Task: estimate the ML-r²SCAN+rVV10 result for the (01-18) facet of Ga3Au3Ge10P12 (R3m).
Answer: surface energy per unit area 1.04 J/m^2